1. junction between GaAsSb (56.25% Sb) and InAsSb (12.5% Sb) on a (001) AlAs substrate: ML-HSE06+SOC (remark: this method failed a lab check) CBO (InAs0.875Sb0.125 − GaAs0.4375Sb0.5625) -0.8 eV
2. AlAs/In0.5625Al0.4375As0.75Sb0.25 on GaSb(001): ML-HSE06+SOC (remark: this method failed a lab check) CBO (In0.5625Al0.4375As0.75Sb0.25 − AlAs) -0.2 eV
3. junction between In0.125Al0.8125Ga0.0625N and In0.25Al0.1875Ga0.5625N on a (0001) In0.25Ga0.75N substrate: ML-HSE06+SOC (remark: this method failed a lab check) CBO (In0.25Al0.1875Ga0.5625N − In0.125Al0.8125Ga0.0625N) -0.9 eV
4. junction between In0.1875Ga0.8125As0.25Sb0.75 and ZnMgSe (25% Zn) on a (001) GaAs substrate: ML-HSE06+SOC (remark: this method failed a lab check) CBO (Zn0.25Mg0.75Se − In0.1875Ga0.8125As0.25Sb0.75) 0.2 eV
5. In0.3125Ga0.6875As/In0.4375Ga0.5625As on AlP(001): ML-HSE06+SOC (remark: this method failed a lab check) CBO (In0.4375Ga0.5625As − In0.3125Ga0.6875As) -0.1 eV
6. junction between InGaAs (75% In) and AlAsP (25% P) on a (001) In0.5Al0.5As substrate: ML-HSE06+SOC (remark: this method failed a lab check) CBO (AlAs0.75P0.25 − In0.75Ga0.25As) 0.6 eV
7. In0.1875Al0.8125P/Al0.5Ga0.5As0.125P0.875 on AlAs(001): ML-HSE06+SOC (remark: this method failed a lab check) CBO (Al0.5Ga0.5As0.125P0.875 − In0.1875Al0.8125P) 0.1 eV
8. junction between GaAsP (56.25% P) and AlGaAs (50% Al) on a (110) In0.1875Ga0.8125P substrate: ML-HSE06+SOC (remark: this method failed a lab check) CBO (Al0.5Ga0.5As − GaAs0.4375P0.5625) -0.3 eV
9. In0.3125Ga0.6875As0.75Sb0.25/In0.6875Al0.3125As on GaAs(001): ML-HSE06+SOC (remark: this method failed a lab check) CBO (In0.6875Al0.3125As − In0.3125Ga0.6875As0.75Sb0.25) 0.0 eV
10. junction between GaAsP (25% P) and Al0.1875Ga0.8125As0.875P0.125 on a (001) InP substrate: ML-HSE06+SOC (remark: this method failed a lab check) CBO (Al0.1875Ga0.8125As0.875P0.125 − GaAs0.75P0.25) 0.1 eV
11. junction between In0.5625Al0.4375As0.875Sb0.125 and CdSe on a (001) In0.125Al0.875As substrate: ML-HSE06+SOC (remark: this method failed a lab check) CBO (CdSe − In0.5625Al0.4375As0.875Sb0.125) -0.6 eV
12. GaAs0.4375P0.5625/In0.5625Al0.0625Ga0.375P on InP(001): ML-HSE06+SOC (remark: this method failed a lab check) CBO (In0.5625Al0.0625Ga0.375P − GaAs0.4375P0.5625) 0.1 eV